A fitted model's guesses for known or invented materials (not simulated directly):

## trigonal GaGeS3 (P-31m, #162)
ML-r2SCAN+rVV10 results
Poisson ratio: 0.281

## triclinic Cr4Zn10Br3NZr (P-1, #2)
ML-r2SCAN+rVV10 results
Poisson ratio: 0.277

## orthorhombic Bi2In4O9 (Pbam, #55)
ML-DFT-r2SCAN results
Poisson ratio: 0.308

## orthorhombic Li2MgF4 (Cmmm, #65)
ML-DFT-r2SCAN results
Poisson ratio: 0.235

## orthorhombic Hf4GaN2 (Cmcm, #63)
ML-DFT-r2SCAN results
Poisson ratio: 0.260

## monoclinic Ce(TeO3)2 (P2_1/c, #14)
ML-DFT-r2SCAN results
Poisson ratio: 0.244

## Ti3B6Ru2Pt4 (P4/mbm)
ML-DFT-r2SCAN results
Poisson ratio: 0.299

## tetragonal La10Sn6F (I-42m, #121)
ML-DFT-r2SCAN results
Poisson ratio: 0.274

## Y2Sn3LiAl4 (P-4m2)
ML-DFT-r2SCAN results
Poisson ratio: 0.383

## monoclinic Mg3GeTe2F6 (C2, #5)
ML-DFT-r2SCAN results
Poisson ratio: 0.284

## Sr2YGaNi2Pt4 (P-4m2)
ML-DFT-r2SCAN results
Poisson ratio: 0.355

## VNi3Ge2Te7 (P-3m1)
ML-DFT-r2SCAN results
Poisson ratio: 0.254